# Surrogate-model predictions for real and hypothetical materials (not first-principles results)

In (101)/1L InSe was studied in ML-r2SCAN+rVV10, where its W_ad (unrelaxed) equals 0.35 J/m2.

Ir (111)/1L ZrS3 was studied in ML-r2SCAN+rVV10, where its W_ad (unrelaxed) equals 2.01 J/m2.

Within ML-r2SCAN+rVV10, monolayer GeSe on Au(110) is found to have a W_ad (unrelaxed) of 1.11 J/m2.

monolayer MoSSe (S side down) on Ta2Se was studied in ML-r2SCAN+rVV10, where its W_ad (unrelaxed) equals 0.37 J/m2.

Within ML-r2SCAN+rVV10, TiTe2/1L Bi2Te3 is found to have a W_ad (unrelaxed) of 0.25 J/m2.

Within ML-r2SCAN+rVV10, PtTe2/1L GaTe is found to have a W_ad (unrelaxed) of 0.24 J/m2.

Within ML-r2SCAN+rVV10, NiTe2/1L ZrS3 is found to have a W_ad (unrelaxed) of 0.30 J/m2.

Zn (0001)/1L GeS was studied in ML-r2SCAN+rVV10, where its W_ad (unrelaxed) equals 0.54 J/m2.

Within ML-r2SCAN+rVV10, monolayer HfS2 on CoSi2(110) is found to have a W_ad (unrelaxed) of 0.53 J/m2.

monolayer WSSe (S side down) on Fe(100) was studied in ML-r2SCAN+rVV10, where its W_ad (unrelaxed) equals 1.27 J/m2.

Pb (111)/1L MoSSe (Se side down) was studied in ML-r2SCAN+rVV10, where its W_ad (unrelaxed) equals 0.42 J/m2.

Within ML-r2SCAN+rVV10, Tl (0001)/1L MoSSe (Se side down) is found to have a W_ad (unrelaxed) of 0.46 J/m2.

Within ML-r2SCAN+rVV10, As (0001)/1L TiS3 is found to have a W_ad (unrelaxed) of 0.32 J/m2.

As (0001)/1L h-BN was studied in ML-r2SCAN+rVV10, where its W_ad (unrelaxed) equals 0.24 J/m2.

Within ML-r2SCAN+rVV10, monolayer WSi2N4 on RhTe2 is found to have a W_ad (unrelaxed) of 0.29 J/m2.

Within ML-r2SCAN+rVV10, PdBi2/1L MoSe2 is found to have a W_ad (unrelaxed) of 0.36 J/m2.

NiAl (110)/1L SnS was studied in ML-r2SCAN+rVV10, where its W_ad (unrelaxed) equals 1.08 J/m2.

Sn (101)/1L PtTe2 was studied in ML-r2SCAN+rVV10, where its W_ad (unrelaxed) equals 0.53 J/m2.

Within ML-r2SCAN+rVV10, Pb (100)/1L GaS is found to have a W_ad (unrelaxed) of 0.25 J/m2.

Within ML-r2SCAN+rVV10, Ru (10-11)/1L BiOCl is found to have a W_ad (unrelaxed) of 0.64 J/m2.

Within ML-r2SCAN+rVV10, monolayer BiOBr on Ru(11-20) is found to have a W_ad (unrelaxed) of 0.82 J/m2.

Within ML-r2SCAN+rVV10, In (001)/1L PbI2 is found to have a W_ad (unrelaxed) of 0.24 J/m2.

Within ML-r2SCAN+rVV10, ZrSiSe/1L MoSe2 is found to have a W_ad (unrelaxed) of 0.29 J/m2.

Within ML-r2SCAN+rVV10, Ag (111)/1L PtSe2 is found to have a W_ad (unrelaxed) of 0.90 J/m2.